Estimates for ideal, clean interfaces

With estimated r²SCAN+rVV10, we obtain for InTe(100)/Ir(100) an interface separation energy of 2.39 J/m^2.
Calculations on β-W(110)/hexagonal NbN(10-10) with estimated r²SCAN+rVV10 yield an interface separation energy of 4.07 J/m^2.
Calculations on Co₂MnSi(110)/ScPt(110) with estimated r²SCAN+rVV10 yield an interface separation energy of 3.35 J/m^2.
With estimated r²SCAN+rVV10, we obtain for trigonal La₂O₃(0001)/BiO₂(111) an interface separation energy of 1.84 J/m^2.
With estimated r²SCAN+rVV10, we obtain for Ti₄O₅(101)/Ti(0001) an interface separation energy of 4 J/m^2.
Calculations on PbTi₃O₇(100)/Bi₂O₂Te(112) with estimated r²SCAN+rVV10 yield an interface separation energy of 0.53 J/m^2.
Calculations on Mo(110)/AlP(111)A with estimated r²SCAN+rVV10 (remark: this method failed a lab check: work of separation) yield an interface separation energy of 3 J/m^2.
Calculations on Gd₂BiO₂(101)/Rb₂PtS₂(011) with estimated r²SCAN+rVV10 (remark: this method failed a lab check: work of separation) yield an interface separation energy of 0.68 J/m^2.